Ga3Ni2WO10 (gallium nickel tungsten oxide) (#19) by ML-r2SCAN+U+rVV10 → net magnetization 0.117 T
Cr2Rh2O11 (chromium rhodium oxide) (#166) by ML-r2SCAN+U+rVV10 → net magnetization 0.025 T
Ca4Cu3O14TaTc (#166) by ML-r2SCAN+U → net magnetization 0.039 T
Er2Fe2Ga2C (C2/m) by ML-r²SCAN (remark: 4f moments left out) → net magnetization 0.004 T